# Values estimated by a neural network for possibly hypothetical materials

With ML-r²SCAN, we obtain for amorphous Fe71Ni20B5Ta4 (remark: a learned potential made the glass) a ρ of 8.42 g/cc.
With ML-r²SCAN+rVV10, we obtain for amorphous 82.9SiO$_2$·7.7P$_2$O$_5$·6.6TiO$_2$·2.8B$_2$O$_3$ (remark: a learned potential made the glass) a ρ of 2.28 g/cc.
With ML-r²SCAN+rVV10, we obtain for amorphous 82ZrO$_2$·11TiO$_2$·7HfO$_2$ (remark: a learned potential made the glass) a ρ of 5.67 g/cc.
With ML-r²SCAN, we obtain for Fe$_{79}$Zn$_{19}$Ta$_2$ metallic glass (remark: a learned potential made the glass) a ρ of 7.96 g/cc.
With ML-r²SCAN+rVV10, we obtain for amorphous 51.5Al$_2$O$_3$·30.8BaO·15.4SiO$_2$·2.3B$_2$O$_3$ (remark: a learned potential made the glass) a ρ of 3.50 g/cc.
Calculations on Mo$_{52}$Zr$_{43}$P$_5$ metallic glass with ML-r²SCAN (remark: a learned potential made the glass) yield a ρ of 8.00 g/cc.
With ML-r²SCAN+rVV10, we obtain for a-Ge$_8$Sb$_{43}$Se$_{49}$ (remark: a learned potential made the glass) a ρ of 5.28 g/cc.
Calculations on a-SiCaAlON (26.3 at.% Si, 6 at.% Ca, 5.3 at.% Al, 54.3 at.% O and 8.1 at.% N) with ML-r²SCAN+rVV10 (remark: a learned potential made the glass) yield a ρ of 2.60 g/cc.
Calculations on amorphous La37Hf30Zr25Sc8 oxide with ML-r²SCAN+rVV10 (remark: a learned potential made the glass) yield a ρ of 6.81 g/cc.
With ML-r²SCAN+rVV10, we obtain for amorphous Ta52Si40Zr8 oxide (remark: a learned potential made the glass) a ρ of 5.27 g/cc.
With ML-r²SCAN+rVV10, we obtain for amorphous 49.5HfO$_2$·43SiO$_2$·7.5Y$_2$O$_3$ (remark: a learned potential made the glass) a ρ of 5.96 g/cc.
With ML-r²SCAN+rVV10, we obtain for amorphous Zn78Zr22 oxide (remark: a learned potential made the glass) a ρ of 5.52 g/cc.
Calculations on amorphous 51TeO$_2$·49SnO$_2$ with ML-r²SCAN+rVV10 (remark: a learned potential made the glass) yield a ρ of 5.88 g/cc.
With ML-r²SCAN+rVV10, we obtain for amorphous Sb30Sn70 (remark: a learned potential made the glass) a ρ of 6.17 g/cc.
With ML-r²SCAN+rVV10, we obtain for amorphous 72ZrO$_2$·28SrO (remark: a learned potential made the glass) a ρ of 5.10 g/cc.
Calculations on Fe$_{77}$Ni$_{12}$Ta$_{11}$ metallic glass with ML-r²SCAN (remark: a learned potential made the glass) yield a ρ of 9.32 g/cc.